A fitted model's guesses for known or invented materials (not calculations)

[ML-r²SCAN] TaGeMn (P4mm): interband contribution to ε2 at 0.5 eV = 52
[ML-r²SCAN] BaMnNb2Zn (I4/mmm): interband contribution to ε2 at 0.5 eV = 44.7
[ML-r²SCAN] ordered AuHf0.5Zr0.5 (Fm-3m): interband contribution to ε2 at 0.5 eV = 67
[ML-r²SCAN] Nb2Ni2Pd (C2/m): interband contribution to ε2 at 0.5 eV = 83
[ML-r²SCAN] ScRhZn2 (Pmmn): interband contribution to ε2 at 0.5 eV = 44.9
[ML-r²SCAN] Y10Ga3SnGe4 (Fmm2): interband contribution to ε2 at 0.5 eV = 37.7
[ML-r²SCAN] Al5Cr5Fe6Ge4 (Immm): interband contribution to ε2 at 0.5 eV = 44.8
[ML-r²SCAN] BaSr4In4Ag2Pt (P1): interband contribution to ε2 at 0.5 eV = 61
[ML-r²SCAN] Ca6La2MgP9Pt4Rh8 (P-4m2): interband contribution to ε2 at 0.5 eV = 44.3
[ML-r²SCAN] SrIr4Sn6 (I-42m): interband contribution to ε2 at 0.5 eV = 14.1
[ML-r²SCAN] ScPdMn2 (Pmmn): interband contribution to ε2 at 0.5 eV = 52
[ML-r²SCAN] ZrSc12Ta2V3 (P2/m): interband contribution to ε2 at 0.5 eV = 58